Surrogate-model predictions

When the nearest-neighbour configuration of a single Cu interstitial and substitutional S on the O site in α-Al2O3 is calculated with ML-predicted HSE06, the energy gain upon S_O(0) + Cu_i(+1) → S_O–Cu_i(+1) is 0.58 eV.
We ran ML-predicted HSE06 on N on As's site next to interstitial Na in zinc-blende GaAs and found that its defect-pair binding energy for N_As(0) + Na_i(+1) + 2 e⁻ → N_As–Na_i(-1) is 0.13 eV.
We ran surrogate HSE06 on lithium substituting for hafnium paired with antimony in place of one hafnium atom in HfZrO4 [Pc] (an ordered alloy) and found that its binding energy of the pair in charge state -4 is -0.1 eV.
When the F_Si-Pd_C complex in 4H-SiC is calculated with ML-predicted HSE06, the binding energy of the +2 complex is 2.42 eV.
We ran ML-estimated HSE06 on Hf at a Zr site paired with an extra, interstitial Zr atom in m-ZrO2 and found that its binding energy with pair and constituents neutral is 0.15 eV.
We ran ML-predicted HSE06 on substitutional Ag on the Ga site directly beside Ti occupying one Ga site in β-Ga2O3 and found that its binding energy (positive if they attract) (Ag_Ga(-2) + Ti_Ga(+1) → Ag_Ga–Ti_Ga(-1)) is 1.1 eV.
We ran surrogate HSE06 on the first-neighbour pair formed by Mg substituting for C and an interstitial Cu atom in diamond (C) and found that its binding energy (positive if they attract) (Mg_C(-1) + Cu_i(+1) → Mg_C–Cu_i(0)) is 3.41 eV.
We ran estimated HSE06 on Zr replacing a Hf atom next to a H interstitial in monoclinic HfO2 and found that its binding energy with the Fermi level at the conduction band's bottom is 0 eV.
We ran estimated HSE06 on Lu on Ge's site next to Zr on Ge's site in rutile GeO2 and found that its neutral binding energy is 0.17 eV.
When the Al_Cu-Y_Cu pair in Cu2O [Pn-3m] is calculated with ML-estimated HSE06, the equilibrium binding energy at mid-gap is -0.23 eV.
When Li at an interstitial site next to Li substituting for Si in α-quartz SiO2 [P3221] is calculated with estimated HSE06, the binding energy (positive if they attract) (between neutral defects) is 7.71 eV.
When hafnium substituting for zinc beside germanium at a zinc site in InGaZnO4 [P2/m] (an ordered alloy) is calculated with ML-estimated HSE06, the association energy for Ge_Zn(+2) + Hf_Zn(+2) + 2 e⁻ → Ge_Zn–Hf_Zn(+2) is -0.73 eV.
We ran estimated HSE06 on the nearest-neighbour pair of the O_i defect and Ru substituting for Ge in SiGe, ordered as zinc blende (the real alloy is random) and found that its binding energy for all-neutral constituents is 0.61 eV.
When Mg on Sn's site next to interstitial Li in cassiterite (SnO2) is calculated with ML-predicted HSE06, the binding energy at E_F = the valence band's top is 0.15 eV.
We ran ML-estimated HSE06 on C substituting for Al paired with Sr in place of one Al atom in wurtzite AlN and found that its complex binding energy for total charge 0 is 1.44 eV.
We ran ML-predicted HSE06 on the nearest-neighbour configuration of a single As atom replacing Ga and the O-on-P substitution in zinc-blende GaP and found that its complex binding energy for total charge -1 is 1.32 eV.
When one Fe atom in an interstitial position directly beside a single Ge atom replacing Ga in alpha-GaN is calculated with ML-estimated HSE06, the binding energy (positive if they attract) (Ge_Ga(+1) + Fe_i(+2) → Ge_Ga–Fe_i(+3)) is -1.07 eV.